# Neural-network predictions for real and hypothetical materials

ML-r2SCAN+rVV10 predicts that amorphous 70Ta<sub>2</sub>O<sub>5</sub>–30Ga<sub>2</sub>O<sub>3</sub> (mol%) (remark: a learned potential made the glass) has an elastic modulus (E) of 88 GPa.
ML-DFT (r2SCAN) gives Ni<sub>42</sub>Fe<sub>47</sub>Hf<sub>11</sub> glass (remark: a learned potential made the glass; the modulus is about 15% above a fully relaxed glass's) an elastic modulus (E) of 134 GPa.
ML-r2SCAN+rVV10 gives amorphous 42.2CaO–41.1SiO<sub>2</sub>–8.1P<sub>2</sub>O<sub>5</sub>–8.6ZrO<sub>2</sub> (mol%) (remark: a learned potential made the glass) an elastic modulus (E) of 69 GPa.
ML-r2SCAN+rVV10 gives amorphous Si<sub>0.73</sub>Y<sub>0.22</sub>Al<sub>0.05</sub>O<sub>0.933</sub>N<sub>0.622</sub> (remark: a learned potential made the glass) an elastic modulus (E) of 131 GPa.
ML-DFT (r2SCAN) gives Al<sub>81</sub>P<sub>19</sub> glass (remark: a learned potential made the glass; the modulus is about 15% above a fully relaxed glass's) an elastic modulus (E) of 86 GPa.
ML-r2SCAN+rVV10 predicts that amorphous C<sub>68</sub>N<sub>32</sub> (2.877 g/cc) (remark: a learned potential made the glass) has an elastic modulus (E) of 508 GPa.
ML-r2SCAN+rVV10 gives amorphous Sb<sub>15</sub>As<sub>5</sub>Se<sub>80</sub> (remark: a learned potential made the glass) an elastic modulus (E) of 15.0 GPa.
ML-r2SCAN+rVV10 gives amorphous 54.4SiO<sub>2</sub>–22.8Y<sub>2</sub>O<sub>3</sub>–19MgO–3.8B<sub>2</sub>O<sub>3</sub> (mol%) (remark: a learned potential made the glass) an elastic modulus (E) of 94 GPa.
ML-r2SCAN+rVV10 predicts that amorphous 43.5TiO<sub>2</sub>–38.8GeO<sub>2</sub>–11.8Bi<sub>2</sub>O<sub>3</sub>–5.9La<sub>2</sub>O<sub>3</sub> (mol%) (remark: a learned potential made the glass) has an elastic modulus (E) of 77 GPa.
ML-r2SCAN+rVV10 gives amorphous Ge<sub>31</sub>Sb<sub>18</sub>Ti<sub>27</sub>Se<sub>24</sub> (remark: a learned potential made the glass) an elastic modulus (E) of 58 GPa.
ML-DFT (r2SCAN) gives W<sub>27</sub>Ni<sub>21</sub>P<sub>36</sub>Ta<sub>16</sub> glass (remark: a learned potential made the glass; the modulus is about 15% above a fully relaxed glass's) an elastic modulus (E) of 182 GPa.
ML-r2SCAN+rVV10 gives amorphous 35B<sub>2</sub>O<sub>3</sub>–26.5In<sub>2</sub>O<sub>3</sub>–29.1SiO<sub>2</sub>–9.4P<sub>2</sub>O<sub>5</sub> (mol%) (remark: a learned potential made the glass) an elastic modulus (E) of 62 GPa.
ML-r2SCAN+rVV10 predicts that amorphous Si90Mo10 oxynitride with 31% N (remark: a learned potential made the glass) has an elastic modulus (E) of 115 GPa.
ML-r2SCAN+rVV10 predicts that amorphous As42P8Se50 (remark: a learned potential made the glass) has an elastic modulus (E) of 16.6 GPa.
ML-r2SCAN+rVV10 predicts that amorphous 37ZnO–15.6Ga<sub>2</sub>O<sub>3</sub>–31.2MgO–16.2BaO (mol%) (remark: a learned potential made the glass) has an elastic modulus (E) of 82 GPa.
ML-DFT (r2SCAN) predicts that Ti<sub>49</sub>Ni<sub>23</sub>P<sub>13</sub>Y<sub>15</sub> glass (remark: a learned potential made the glass; the modulus is about 15% above a fully relaxed glass's) has an elastic modulus (E) of 96 GPa.